CaGeO3/AgNbO3 on SrTiO3(001) was studied in an ML model of a dielectric-dependent hybrid + spin-orbit coupling (remark: this method failed a lab check), where its conduction band offset Ec(AgNbO₃) − Ec(CaGeO₃) equals -0.6 eV. β-Al0.75Ga1.25O3/β-Al0.25In0.25Ga1.5O3 on β-Al0.25Ga1.75O3(010) was studied in an ML model of a dielectric-dependent hybrid + spin-orbit coupling (remark: this method failed a lab check), where its conduction band offset Ec(β-Al₀.₂₅In₀.₂₅Ga₁.₅O₃) − Ec(β-Al₀.₇₅Ga₁.₂₅O₃) equals -0.8 eV. the LaAl₀.₂₅Ga₀.₇₅O₃–BiAlO₃ heterointerface, strained to SrTiO₃ (001) was studied in an ML model of a dielectric-dependent hybrid + spin-orbit coupling (remark: this method failed a lab check), where its conduction band offset Ec(BiAlO₃) − Ec(LaAl₀.₂₅Ga₀.₇₅O₃) equals -2.2 eV. Within an ML model of a dielectric-dependent hybrid + spin-orbit coupling, La0.5Bi0.5ScO3/LaSc0.75Lu0.25O3 on SrTiO3(001) (remark: this method failed a lab check) is found to have a conduction band offset Ec(LaSc₀.₇₅Lu₀.₂₅O₃) − Ec(La₀.₅Bi₀.₅ScO₃) of 1.8 eV. the SrZrO₃–BaSnO₃ heterointerface, strained to Ca₀.₅Pb₀.₅HfO₃ (001) was studied in an ML model of a dielectric-dependent hybrid + spin-orbit coupling (remark: this method failed a lab check), where its conduction band offset Ec(BaSnO₃) − Ec(SrZrO₃) equals -2.7 eV. the BaHf₀.₅Sn₀.₅O₃–Ca₀.₅Pb₀.₅HfO₃ heterointerface, strained to LaScO₃ (001) was studied in an ML model of a dielectric-dependent hybrid + spin-orbit coupling (remark: this method failed a lab check), where its conduction band offset Ec(Ca₀.₅Pb₀.₅HfO₃) − Ec(BaHf₀.₅Sn₀.₅O₃) equals -0.8 eV. Within an ML model of a dielectric-dependent hybrid + spin-orbit coupling, the β-Al₀.₇₅Ga₁.₂₅O₃–β-In₀.₂₅Ga₁.₇₅O₃ heterointerface, strained to β-Al₀.₇₅Ga₁.₂₅O₃ (010) (remark: this method failed a lab check) is found to have a conduction band offset Ec(β-In₀.₂₅Ga₁.₇₅O₃) − Ec(β-Al₀.₇₅Ga₁.₂₅O₃) of -1.1 eV. Within an ML model of a dielectric-dependent hybrid + spin-orbit coupling, the Sr₀.₅Ca₀.₅Zr₀.₂₅Ti₀.₇₅O₃–La₀.₅Y₀.₅Al₀.₅Lu₀.₅O₃ heterointerface, strained to KTa₀.₅Nb₀.₅O₃ (001) (remark: this method failed a lab check) is found to have a conduction band offset Ec(La₀.₅Y₀.₅Al₀.₅Lu₀.₅O₃) − Ec(Sr₀.₅Ca₀.₅Zr₀.₂₅Ti₀.₇₅O₃) of 3.2 eV. Within an ML model of a dielectric-dependent hybrid + spin-orbit coupling, the β-In₀.₂₅Ga₁.₇₅O₃–β-Al₁.₂₅In₀.₅Ga₀.₂₅O₃ heterointerface, strained to β-Al₀.₅Ga₁.₅O₃ (−201) (remark: this method failed a lab check) is found to have a conduction band offset Ec(β-Al₁.₂₅In₀.₅Ga₀.₂₅O₃) − Ec(β-In₀.₂₅Ga₁.₇₅O₃) of 0.6 eV. the BaHf₀.₇₅Ti₀.₂₅O₃–LaAl₀.₂₅Sc₀.₇₅O₃ heterointerface, strained to BaSn₀.₇₅Ge₀.₂₅O₃ (001) was studied in an ML model of a dielectric-dependent hybrid + spin-orbit coupling (remark: this method failed a lab check), where its conduction band offset Ec(LaAl₀.₂₅Sc₀.₇₅O₃) − Ec(BaHf₀.₇₅Ti₀.₂₅O₃) equals 1.9 eV. the BaZrS₃–Ba₀.₅Pb₀.₅SnO₃ heterointerface, strained to SrHf₀.₂₅Ti₀.₇₅O₃ (001) was studied in an ML model of a dielectric-dependent hybrid + spin-orbit coupling (remark: this method failed a lab check), where its conduction band offset Ec(Ba₀.₅Pb₀.₅SnO₃) − Ec(BaZrS₃) equals -0.2 eV. Within an ML model of a dielectric-dependent hybrid + spin-orbit coupling, the SrTiO₃–KNb₀.₂₅Sb₀.₇₅O₃ heterointerface, strained to SrTiO₃ (001) (remark: this method failed a lab check) is found to have a conduction band offset Ec(KNb₀.₂₅Sb₀.₇₅O₃) − Ec(SrTiO₃) of -0.7 eV.